# ML estimates for materials that may not exist

[ML-HSE06] C6H22Cl4S2Sn (Cmc21): predicted bandgap = 4.29 eV
[ML-HSE06+D3] HgTePb2S2I3 (P-1): predicted bandgap = 1.99 eV
[ML-HSE06] SiSb₂O₇ (P6₃/m): predicted bandgap = 3.92 eV
[ML-HSE06] KRaZrTaO₆ (F-43m): predicted bandgap = 4.13 eV
[ML-HSE06] beryllium zinc cobalt phosphide Be₇ZnCo₄P₈ (C2/m): predicted bandgap = 0.00 eV
[ML-HSE06] gallium iridium oxide Ga₂IrO₆ (P4₂/mnm): predicted bandgap = 0.96 eV
[ML-G0W0 with spin-orbit coupling] Yb3InS6 (R3): predicted bandgap = 1.71 eV
[ML-HSE06] Bi4GeS7 (C2/m): predicted bandgap = 1.14 eV
[ML-HSE06] (Co₄H₄N₂)(Co₆H₂O₂F₄) (P-1): predicted bandgap = 2.87 eV
[ML-DD-RSH-CAM with spin-orbit coupling] AgHgBWS₇ (Pnma): predicted bandgap = 2.20 eV
[ML-HSE06] Fe-Co-Cu compound FeCo₂Cu₆ (C2/m): predicted bandgap = 0.00 eV
[ML-HSE06] BaNaLiCoO4 (P21/m): predicted bandgap = 3.10 eV
[ML-HSE06] Ta₂₄SiAu₃C₂₀ (P6₃/mmc): predicted bandgap = 0.00 eV
[ML-HSE06] strontium tungsten oxide Sr₂WO₅ (Pnma): predicted bandgap = 4.32 eV
[ML-HSE06] rubidium copper vanadium telluride RbCu₂VTe₄ (Ama2): predicted bandgap = 1.19 eV
[ML-GW (G0W0 from r2SCAN)] SnGe2Si (I-42d): predicted bandgap = 0.97 eV
[ML-HSE06] Ra(BrO₃)₂ (Fdd2): predicted bandgap = 6.17 eV
[ML-HSE06] O₉H₃N₃ (P2₁): predicted bandgap = 5.00 eV
[ML-HSE06] S₂IrSi₂₁O₄₈ (C2): predicted bandgap = 2.42 eV
[ML-GW (G0W0 from HSE06)] ScCrCo2Sb2 (P3m1): predicted bandgap = 0.22 eV
[ML-HSE06] BaSr3Cu4F16 (P212121): predicted bandgap = 5.27 eV
[ML-HSE06] rubidium niobium lead sulfide Rb₃Nb₂PbS₁₂ (P2₁): predicted bandgap = 1.76 eV
[ML-HSE06] Sc2Cu3Si3Br2O8 (C2/m): predicted bandgap = 1.03 eV
[ML-HSE06] tin selenide SnSe (Pnnm): predicted bandgap = 0.96 eV